At the ML-r2SCAN+rVV10 level, a film of C15 NdMg2(110) on zinc-blende ZnTe(110) (remark: this method failed a lab check) shows a work of separation W_sep of 1.5 J m⁻².

At the ML-PBEsol level, Ni2Sn3Ir (I-4) shows a G of 54 GPa.

At the ML-r2SCAN, quasi-harmonic to first order level, KSrSb (Pnma) shows a mean linear thermal expansion coefficient at 300 K from r2SCAN of 19 ppm/K.

According to ML-r2SCAN+rVV10, the (10-12) surface of BaHfSe2 (P63/mmc) has a work function φ of 2.6 eV.

At the ML-r2SCAN with HSE06's shift level, amorphous Zr80Pb16Si4 oxide (remark: a learned potential made the glass; this method failed a lab check) shows a predicted optical gap E_opt from Tauc extrapolation of 4.3 eV.

According to ML-r2SCAN+rVV10, amorphous Ge50Se26Hf15P9 oxide (remark: a learned potential made the glass) has a volumetric mass density of 4.5 g/cm³.

At the ML-r2SCAN with HSE06 band edges level, interstitial hydrogen (H_i) in BeS (F-43m) (growth conditions giving the lowest defect formation energy) (remark: further charges may be stable) shows an energy of defect formation with the Fermi level at the gap centre of 2.7 eV.

At the ML-HSE06 level, LiSrP3O9 (P-1) shows a predicted energy gap of 7.7 eV.

According to ML-HSE06, on the structure from r2SCAN, HfGe2O6 (P31m) has a high-frequency dielectric constant (HSE06) of 3.5.

According to ML-r2SCAN, the Na2TcPb (11-20) surface (P3m1) has a work function φ of 2.9 eV.

According to ML-r2SCAN, Y14Sc7Al20B10S6 (P-3m1) (remark: without LO-TO splitting) has a highest optical phonon frequency at Γ of 604 cm^-1.

According to ML-r2SCAN+rVV10, K3Bi2Sb3Te4 (Fd-3m) has a me* of 0.19 mₑ.

According to an ML model of a dielectric-dependent hybrid with spin–orbit coupling, a β-Al0.75In0.25GaO3/β-Al1.25In0.25Ga0.5O3 heterostructure on β-Al1.5In0.25Ga0.25O3(010) (remark: this method failed a lab check) has a conduction-band offset (second layer minus the first layer) of 0.2 eV.

At the ML-r2SCAN+rVV10 with HSE06 band edges level, Pm-3m TmMg(110) on R-3m NiBr2(0001) (remark: this method failed a lab check; 4f levels left out) shows an electron Schottky barrier of 1.1 eV.

According to ML-PBEsol, NiRuSi (Pnma) has a G of 95 GPa.

According to ML-r2SCAN, amorphous Nb60B28Ir12 oxide (remark: a learned potential made the glass) has a static k value of 16.